Estimated by a model fitted to DFT

ML-r2SCAN+rVV10 gives orthorhombic FeAs2(101)/orthorhombic KNbO3(100) a work of separation of 0.43 J m⁻².

ML-r2SCAN+rVV10 gives cubic PrB6(111)/tetragonal Ta5Si3(101) a work of separation of 3.22 J m⁻².

ML-r2SCAN+rVV10 predicts that Pnma IrGe(011) on Fm-3m CoSi2(110) has a work of separation of 3.22 J m⁻².

ML-r2SCAN+rVV10 predicts that tetragonal Y2BiO2(101)/cubic NdZn(110) has a work of separation of 1.54 J m⁻².

ML-r2SCAN+rVV10 predicts that rhombohedral PtCoO2(0001)/cubic TiN(100) has a work of separation of 3.79 J m⁻².

ML-r2SCAN+rVV10 predicts that Fm-3m ThN(100) on Fm-3m LuS(100) has a work of separation of 2.32 J m⁻².

ML-r2SCAN+rVV10 predicts that Cmcm TiSi2(021) on Cmc21 Zn2PN3(100) (remark: this method failed a lab check: work of separation) has a work of separation of 1.4 J m⁻².

ML-r2SCAN+rVV10 gives Y(0001) on Ti-ended CaTiO3(010) (orthorhombic perovskite structure) (remark: this method failed a lab check: a work of adhesion's change between two substrates) a work of separation of 2.69 J m⁻².

ML-r2SCAN+rVV10 gives cubic Mo(110)/cubic CeO2(111) (remark: this method failed a lab check: work of separation) a work of separation of 2.46 J m⁻².

ML-r2SCAN+rVV10 gives P6/mmm NbB2(10-11) on P63/mmc Co(10-11) a work of separation of 3.88 J m⁻².

ML-r2SCAN+rVV10 predicts that hexagonal Hf(0001)/trigonal Ta2C(0001) has a work of separation of 5.3 J m⁻².

ML-r2SCAN+rVV10 predicts that P6/mmm YCo5(11-21) on P63/mmc BaAgP(10-10) (remark: this method failed a lab check: work of separation) has a work of separation of 1.72 J m⁻².